Learned estimates of DFT results (not first-principles results)

amorphous GeSiAsTe (atomic ratio Ge:Si:As:Te = 14:8:35:43); ML-r2SCAN+D3 (remark: a learned potential made the glass); formation energy per atom 0.08 eV/atom
amorphous Al66Sb34 oxide; ML-r2SCAN+rVV10 (remark: a learned potential made the glass); dens. 4.48 g/cc
Li<sub>2</sub>Sb<sub>2</sub>As<sub>10</sub>S<sub>6</sub>O<sub>45</sub> in No. 15, (110) facet, from the bulk band edges; ML-r2SCAN+U; ionization potential 8.76 eV
MnCd2Sn3Br12 in C222; ML-HSE; high-frequency dielectric constant 4.37